ML estimates for known or invented materials (not simulated directly):

monoclinic CaGaO₂Cl (space group C2/m)
functional: ML-DFT (r2SCAN)
predicted minimum direct energy gap: 4.49 eV

trigonal BaY₆Si₃B₆O₂₄F₂ (space group P3m1)
functional: ML-DFT (r2SCAN)
predicted minimum direct energy gap: 5.89 eV

orthorhombic SrCaAl₈O₁₄ (space group Pnma)
functional: ML-DFT (r2SCAN)
predicted minimum direct energy gap: 5.08 eV

triclinic C₁₆H₁₂N₂ (space group P-1)
functional: ML-r2SCAN+rVV10
predicted minimum direct energy gap: 2.85 eV

hexagonal CsBeCl₃ (space group P6₃/mcm)
functional: ML-r2SCAN+rVV10
predicted minimum direct energy gap: 6.41 eV

Sr4Ta6O19 (space group I23)
functional: ML-DFT (r2SCAN)
predicted minimum direct energy gap: 2.95 eV

orthorhombic HoBiSe₃ (space group Pnma)
functional: ML-hybrid DFT (HSE06)
remark: 4f levels left out
predicted minimum direct energy gap: 1.96 eV

rhombohedral K₂BiGaBr₆ (space group R3)
functional: ML-r2SCAN+rVV10
predicted minimum direct energy gap: 2.03 eV

Cs4Tc6S13 (space group C2/c)
functional: ML-hybrid DFT (HSE06)
predicted minimum direct energy gap: 1.80 eV

AlNb2O6 (space group Pbcn)
functional: ML-DFT (r2SCAN)
predicted minimum direct energy gap: 0.55 eV

Ba7SiSnSb2 (space group P3m1)
functional: ML-hybrid DFT (HSE06)
predicted minimum direct energy gap: 0.63 eV

Lu6Be3Si2Sn3P14 (space group I-4)
functional: ML-hybrid DFT (HSE06)
predicted minimum direct energy gap: 1.11 eV

triclinic TeSeCl₂O₄F₂ (space group P-1)
functional: ML-r2SCAN+rVV10
predicted minimum direct energy gap: 3.54 eV

SrWNF5 (space group Pmn21)
functional: ML-hybrid DFT (HSE06)
predicted minimum direct energy gap: 4.75 eV

orthorhombic Ca₂PdO₄ (space group Pnma)
functional: ML-r2SCAN+U
predicted minimum direct energy gap: 1.23 eV

Zr3O3N2 (space group R-3m)
functional: ML-hybrid DFT (HSE06)
predicted minimum direct energy gap: 3.99 eV

Ca2BeTe3 (space group Cmc21)
functional: ML-HSE06+D3
predicted minimum direct energy gap: 2.83 eV

triclinic SrZn₃(NH₂)₃ClF₄ (space group P1)
functional: ML-hybrid DFT (HSE06)
predicted minimum direct energy gap: 5.00 eV

trigonal K₃V₄O₁₀(LaO₃) (space group P3)
functional: ML-HSEsol
predicted minimum direct energy gap: 4.65 eV

rhombohedral CuInF₆ (space group R-3)
functional: ML-r2SCAN0
predicted minimum direct energy gap: 5.45 eV

monoclinic GdBiBr₆ (space group C2)
functional: ML-hybrid DFT (HSE06)
predicted minimum direct energy gap: 4.50 eV

trigonal Ac₄AlGa₃Te₄O₂₄ (space group P-31c)
functional: ML-DFT (r2SCAN)
predicted minimum direct energy gap: 3.67 eV

monoclinic Na₂Zn₂Te₂S (space group C2/m)
functional: ML-hybrid DFT (HSE06)
predicted minimum direct energy gap: 2.59 eV

triclinic C₁₂H₂₂CoN₄O₆ (space group P-1)
functional: ML-hybrid DFT (HSE06)
predicted minimum direct energy gap: 4.05 eV

triclinic Sn₃SmCoHf₅Si₆O₂₈ (space group P1)
functional: ML-hybrid DFT (HSE06)
remark: 4f levels left out
predicted minimum direct energy gap: 3.70 eV

NaKHg2Br6 (space group R-3)
functional: ML-r2SCAN+rVV10
predicted minimum direct energy gap: 2.63 eV

monoclinic Li₆Ge₂O₇ (space group P2₁/c)
functional: ML-hybrid DFT (HSE06)
predicted minimum direct energy gap: 5.82 eV

triclinic Cs₆Np₃Cl₁₂O₈ (space group P-1)
functional: ML-hybrid DFT (HSE06)
predicted minimum direct energy gap: 2.17 eV

trigonal Rb₃ZnCd₂F₉ (space group P-3m1)
functional: ML-DFT (r2SCAN)
predicted minimum direct energy gap: 4.45 eV

LiYMgMoO6 (space group P21)
functional: ML-hybrid DFT (HSE06)
predicted minimum direct energy gap: 4.31 eV

ErTeO4Cl (space group C2/m)
functional: ML-GW (G0W0 from r2SCAN)
remark: 4f levels left out
predicted minimum direct energy gap: 5.23 eV

orthorhombic Mg(NH₂)I (space group Pmma)
functional: ML-r2SCAN+rVV10
predicted minimum direct energy gap: 4.17 eV